N3MnRh4 [Im-3m] / ML-r²SCAN / min(E_non-FM) − E_FM: -21 meV per magnetic atom
CaAu2O4 [I41/amd] / ML-r²SCAN / estimated fundamental gap including spin–orbit effects: 1.63 eV
CdBeTe2 [I-42d], (102) surface, from the bulk band edges / ML-HSE / electron affinity χ: 2.99 eV
LaYNi2Te5 [P21/m] / ML-r2SCAN+rVV10 / cohesive energy per atom: 4.48 eV/atom